{"formula": "cerium silicide (CeSi2)", "sg": "P4/n, No. 85", "xc": "ML-DFT (r2SCAN)", "electrical resistivity at 300 K [micro-ohm cm]": 40.5}
{"formula": "Rh-Pt-Bi compound RhPtBi2", "sg": "Fm-3m, No. 225", "xc": "ML-PBEsol with spin–orbit coupling", "electrical resistivity at 300 K [micro-ohm cm]": 32.8}
{"formula": "Pd7B3", "sg": "P63mc", "xc": "ML-DFT (r2SCAN)", "electrical resistivity at 300 K [micro-ohm cm]": 33.3}
{"formula": "europium ruthenium silicide (EuRu2Si2)", "sg": "I4/mmm, No. 139", "xc": "ML-DFT (r2SCAN)", "electrical resistivity at 300 K [micro-ohm cm]": 18.4}
{"formula": "CuSnTe2", "sg": "P2/m", "xc": "ML-DFT (PBEsol)", "electrical resistivity at 300 K [micro-ohm cm]": 49}
{"formula": "Li-Ac-Pt compound Li2AcPt3", "sg": "P6/mmm, No. 191", "xc": "ML-DFT (PBEsol)", "electrical resistivity at 300 K [micro-ohm cm]": 17.6}
{"formula": "ScRhSn2", "sg": "C2/m", "xc": "ML-PBEsol with spin–orbit coupling", "electrical resistivity at 300 K [micro-ohm cm]": 40.3}
{"formula": "Yb3Mg9V4Ni2Pt12", "sg": "P4/mmm, No. 123", "xc": "ML-DFT (r2SCAN)", "electrical resistivity at 300 K [micro-ohm cm]": 30.9}
{"formula": "nickel cobalt selenide (NiCoSe6)", "sg": "P-1, No. 2", "xc": "ML-DFT (r2SCAN)", "electrical resistivity at 300 K [micro-ohm cm]": 111}
{"formula": "Sc-Pt-Cu compound Sc2PtCu", "sg": "Fm-3m, No. 225", "xc": "ML-DFT (r2SCAN)", "electrical resistivity at 300 K [micro-ohm cm]": 17.4}
{"formula": "Ba6SrCa5Th2Zn17", "sg": "P6322, No. 182", "xc": "ML-DFT (PBEsol)", "electrical resistivity at 300 K [micro-ohm cm]": 116}
{"formula": "VC", "sg": "Fm-3m", "xc": "ML-DFT (r2SCAN)", "electrical resistivity at 300 K [micro-ohm cm]": 35.3}